Si0.91Mg0.09O1.184N0.484 glass by an ML model of a learned potential => mass density 2.6 g/cc
amorphous Co38B39Hf23 oxide by ML-r2SCAN+rVV10 (remark: a learned potential made the glass) => E-modulus 87 GPa
R-3m Ba2PCl(01-12) on Pm-3m BaZrO3(110) by ML-r2SCAN+rVV10 (remark: this method failed a lab check) => ideal work of separation 0.8 J/m^2
monolayer phosphorene on a Pd(111) electrode by ML-r2SCAN+rVV10 with HSE06 band edges (remark: this method failed a lab check) => electron injection barrier 0.5 eV